These calculated values have been blurred a little, so none is exact

Task: estimate the approximate HSE06 result for a vacancy–silicon defect pair (VO–SiZr) in monoclinic zirconia (P2₁/c, No. 14).
Answer: binding energy of the complex for neutral defects (positive = bound) 0.87 eV

Q: What does approximate HSE06 give for N on O's site next to N on O's site in ZrSiO4 (I41/amd)?
A: The binding energy of the complex for E_F at midgap (positive = bound) is -0.63 eV.

Task: estimate the approximate HSE06 result for a vacancy of Si next to a vacancy of Si in 3C-SiC (F-43m) (remark: v_Si–v_Si(0) can rearrange into a lower defect; v_Si can rearrange into a lower defect).
Answer: binding energy of the complex for neutral defects (positive = bound) 0.05 eV

Task: estimate the approximate HSE06 result for a beryllium–beryllium defect pair (BeGa–BeGa) in CuAu-I ordered In₀.₅Ga₀.₅As (chemically ordered alloy) (remark: Be_Ga–Be_Ga(-2) can rearrange into a lower defect).
Answer: binding energy of the complex for neutral defects (positive = bound) -0.48 eV

Q: What does approximate HSE06 give for Hf on Al's site next to O on N's site in wurtzite AlN (P63mc)?
A: The binding energy of the complex for neutral defects (positive = bound) is 1.44 eV.

Task: estimate the approximate HSE06 result for an oxygen–beryllium defect pair (OAs–BeAl) in zinc blende aluminum arsenide.
Answer: binding energy of the complex for neutral defects (positive = bound) 1.49 eV

Task: estimate the approximate HSE06 result for a silicon–aluminum defect pair (SiHf–AlHf) in monoclinic hafnium oxide (P2₁/c, No. 14).
Answer: binding energy of the complex for neutral defects (positive = bound) 1.19 eV

Q: What does approximate HSE06 give for Si on Ge's site next to a vacancy of O in rutile GeO2 (P42/mnm)?
A: The binding energy of the complex for (Si(Ge)–V(O))⁺² formed from Si(Ge)⁰ + V(O)⁺² (positive = bound) is 0.53 eV.

Task: estimate the approximate HSE06 result for a nitrogen–fluorine defect pair (NO–FO) in hexagonal lanthanum oxide (P3̄m1, No. 164).
Answer: binding energy of the complex for E_F at midgap (positive = bound) 0.22 eV

Task: estimate the approximate HSE06 result for a hydrogen–phosphorus defect pair (Hᵢ–P(Si)) in beta-silicon nitride.
Answer: binding energy of the complex for (P(Si)–Hᵢ)⁰ formed from P(Si)⁺¹ + Hᵢ⁻¹ (positive = bound) 2.22 eV

Task: estimate the approximate HSE06 result for La on Al's site next to a vacancy of O in alpha-Al2O3 (R-3c) (remark: a lower state of La_Al–v_O(+3) may be missing).
Answer: binding energy of the complex for (La(Al)–V(O))⁺³ formed from La(Al)⁺¹ + V(O)⁺² (positive = bound) 2.26 eV

Task: estimate the approximate HSE06 result for C on Ge's site next to P on Ge's site in diamond-cubic Ge (Fd-3m).
Answer: binding energy of the complex for (C(Ge)–P(Ge))⁰ formed from C(Ge)⁰ + P(Ge)⁺¹ + e⁻ (positive = bound) -0.45 eV

Task: estimate the approximate HSE06 result for a zinc–aluminum defect pair (ZnSn–AlSn) in rutile tin dioxide (P4₂/mnm, No. 136) (remark: the host may rearrange around Al_Sn–Zn_Sn(0)).
Answer: binding energy of the complex for neutral defects (positive = bound) 1.31 eV

Task: estimate the approximate HSE06 result for B on Si's site next to Ga on Si's site in diamond cubic Si (Fd-3m).
Answer: binding energy of the complex for (B(Si)–Ga(Si))⁻¹ formed from B(Si)⁻¹ + Ga(Si)⁻¹ + h⁺ (positive = bound) -0.42 eV

Task: estimate the approximate HSE06 result for a vacancy–zirconium defect pair (VO–ZrY) in cubic yttrium oxide.
Answer: binding energy of the complex for neutral defects (positive = bound) 0.32 eV

Q: What does approximate HSE06 give for N on S's site next to interstitial H in 2H-WS2 (P63/mmc)?
A: The binding energy of the complex for E_F at midgap (positive = bound) is 2.76 eV.

Task: estimate the approximate HSE06 result for a fluorine–silicon defect pair (Fᵢ–Si(Ga)) in α-gallium nitride (remark: F_i can rearrange into a lower defect).
Answer: binding energy of the complex for neutral defects (positive = bound) 3.34 eV

Task: estimate the approximate HSE06 result for a sulfur–arsenic defect pair (SAs–AsGa) in zinc blende gallium arsenide.
Answer: binding energy of the complex for neutral defects (positive = bound) 0.77 eV

Task: estimate the approximate HSE06 result for an oxygen–carbon defect pair (Oᵢ–C(Si)) in zinc blende Si₀.₅Ge₀.₅ (F4̄3m, No. 216) (chemically ordered alloy) (remark: C_Si–O_i(0) can rearrange into a lower defect; C_Si(0) can rearrange into a lower defect).
Answer: binding energy of the complex for (C(Si)–Oᵢ)⁰ formed from C(Si)⁰ + Oᵢ⁰ (positive = bound) 0.58 eV

Q: What does approximate HSE06 give for a vacancy–nitrogen defect pair (VGa–NO) in IGZO (P2/m, No. 10) (chemically ordered alloy) (remark: the host may rearrange around N_O–v_Ga(0); the host may rearrange around v_Ga(0); v_Ga can rearrange into a lower defect)?
A: The binding energy of the complex for neutral defects (positive = bound) is 3.62 eV.

Task: estimate the approximate HSE06 result for a carbon–carbon defect pair (CN–CB) in h-boron nitride.
Answer: binding energy of the complex for (C(B)–C(N))⁺¹ formed from C(B)⁺¹ + C(N)⁰ (positive = bound) 1.23 eV

Q: What does approximate HSE06 give for a titanium–scandium defect pair (TiHf–ScHf) in ordered Hf₀.₅Zr₀.₅O₂ (Pc, No. 7) (chemically ordered alloy)?
A: The binding energy of the complex for (Sc(Hf)–Ti(Hf))⁻¹ formed from Sc(Hf)⁻¹ + Ti(Hf)⁰ (positive = bound) is -0.29 eV.

Q: What does approximate HSE06 give for a vacancy–yttrium defect pair (VO–YTi) in anatase (titanium dioxide)?
A: The binding energy of the complex for (Y(Ti)–V(O))⁺² formed from Y(Ti)⁰ + V(O)⁺² (positive = bound) is 0.29 eV.

Q: What does approximate HSE06 give for a vacancy–magnesium defect pair (VO–MgTi) in antiferrodistortive strontium titanate (remark: sensitive to the host's soft mode; the perfect host can distort, which the reference lacks)?
A: The binding energy of the complex for E_F at midgap (positive = bound) is -0.07 eV.

Q: What does approximate HSE06 give for N on Se's site next to a vacancy of W in 2H-WSe2 (P63/mmc)?
A: The binding energy of the complex for (N(Se)–V(W))⁻³ formed from N(Se)⁻¹ + V(W)⁻² (positive = bound) is -0.87 eV.

Task: estimate the approximate HSE06 result for a silicon–beryllium defect pair (SiAs–BeB) in c-boron arsenide.
Answer: binding energy of the complex for (Be(B)–Si(As))⁻¹ formed from Be(B)⁻¹ + Si(As)⁻¹ + h⁺ (positive = bound) -0.3 eV

Task: estimate the approximate HSE06 result for a vacancy–magnesium defect pair (VO–MgGa) in beta-gallium oxide.
Answer: binding energy of the complex for neutral defects (positive = bound) 2.48 eV

Task: estimate the approximate HSE06 result for an oxygen–zirconium defect pair (Oᵢ–Zr(Si)) in quartz (silica) (P3₂21, No. 154).
Answer: binding energy of the complex for E_F at midgap (positive = bound) 0.39 eV

Q: What does approximate HSE06 give for a nitrogen–nitrogen defect pair (NP–NP) in zinc blende gallium phosphide?
A: The binding energy of the complex for neutral defects (positive = bound) is -0.06 eV.

Task: estimate the approximate HSE06 result for Si on Hf's site next to a vacancy of Hf in HfSiO4 (I41/amd) (remark: the host may rearrange around Si_Hf–v_Hf(+1); the host may rearrange around v_Hf(+1)).
Answer: binding energy of the complex for (Si(Hf)–V(Hf))⁺¹ formed from Si(Hf)⁰ + V(Hf)⁺¹ (positive = bound) 1.62 eV